Approximate values from a learned model for possibly hypothetical materials (not simulated directly).

TiRuS3 (P-1)
functional: ML-r2SCAN+rVV10
mh: 0.89 m_0

Si3Sn3Ge2Se8 (P21), Ge–Sn antisite pair, charge: 0
functional: ML-r2SCAN+rVV10
total energy change on exchanging the positions of two nearby atoms: 0.09 eV

C10H28Cl4N4O4 (P-1)
functional: ML-r2SCAN+rVV10
mh: 10.2 m_0

Ta0.69Al0.27Ca0.04Ox glass
functional: ML-r2SCAN+rVV10
remark: a learned potential made the glass
mass density: 6.57 g/cc

Mo(110) bonded to ZnTiO3(0001) (ilmenite structure)
functional: ML-r2SCAN+rVV10 with HSE06 band edges
Schottky barrier height for electrons: 1.08 eV

amorphous SiO2/HfO2 with a mixed-oxide dipole layer (75% U, 25% Ta)
functional: ML-DFT-r2SCAN
remark: a learned potential made the glass; this method failed a lab check; the HfO2 is largely crystalline
threshold voltage shift: -0.260 V

amorphous SiO2/HfO2 with a mixed-oxide dipole layer (75% Cs, 25% V)
functional: ML-DFT-r2SCAN
remark: a learned potential made the glass; this method failed a lab check; the HfO2 is largely crystalline
threshold voltage shift: -1.718 V

Sr-Si-Mg-O-N glass (cation ratio Sr:Si:Mg = 62:29:9, N/(N+O) = 0.13)
functional: an ML model of a learned potential
mass density: 3.96 g/cc

Cl-doped Ti at 400 K
functional: ML-DFT-r2SCAN
ΔG_seg at grain boundaries: -0.43 eV

SrNi(SO4)2 (P1), calculated at 300 K
functional: ML-r2SCAN+U
isotopically pure lattice thermal conductivity: 1.53 W/m-K

Li4MgBeS4 (C2/m)
functional: ML-HSEsol
static dielectric constant κ: 11.1

Ga2AlSb3 (I-4m2), Mg on Al's site
functional: ML-DFT-HSE06
remark: further charges may be stable
acceptor ionization energy (0/-): 0.01 eV

HgIn(01-12) (R-3m)/BaTiO3(110) (P4mm) junction
functional: ML-r2SCAN+rVV10
remark: this method failed a lab check
W_sep: 0.74 J m-2

KNa2AsO4 (I-42m)
functional: ML-DFT-r2SCAN
mh: 7.4 m_0

LaInSe2 (01-15) (R-3m)
functional: ML-r2SCAN+rVV10
E_vac − E_VBM: 4.17 eV

amorphous B51Si28Te21 oxide
functional: ML-r2SCAN+rVV10
remark: a learned potential made the glass
modulus of elasticity: 40.9 GPa